Machine-learning estimates, not calculations

4H-SiC, vacancy-assisted N on Si sites (with V_Si) with charge -1 / estimated r2SCAN / migration energy 6.31 eV
ZrO2 in P42/nmc, Zn_Zr with a neighbouring V_Zr [-6], tetragonal / estimated HSE06 / activation energy for migration 2.62 eV
TaC in Fm-3m, Zn migration by the vacancy mechanism, rock-salt, on Ta's site, paired with a vacancy of Ta / ML-r2SCAN / migration energy 4.38 eV
Al2O3 in R-3c, I migration by the interstitial mechanism, corundum, charge -1 / ML-estimated HSE06 / migration energy 1.53 eV
CaF2, N_F + V_F complex [-1], fluorite-type / surrogate r2SCAN / migration barrier 1.46 eV
GeO2 in P3121, P atom at an interstitial site [+3], α-quartz / estimated r2SCAN / migration barrier 1.31 eV
HfO2 in Pca21, interstitially diffusing Co with charge +1, polar orthorhombic / ML-r2SCAN / migration barrier 1.98 eV
GaP in F-43m, interstitial arsenic diffusion, zinc-blende, charge +3 / surrogate HSE06 / migration barrier 1.4 eV
Cu2O in Pn-3m, interstitial S atoms carrying total charge 0, cuprite / ML-estimated r2SCAN / hopping barrier for long-range diffusion 0.42 eV
WS2 in P63/mmc, diffusing Si interstitials in charge state +4, bulk 2H / ML-estimated r2SCAN / migration enthalpy 1.57 eV
La2O3 in P-3m1, vacancy-mediated Ni diffusion, hexagonal, on La's site, paired with a vacancy of La, charge -2 / ML-predicted r2SCAN / diffusion barrier 1.9 eV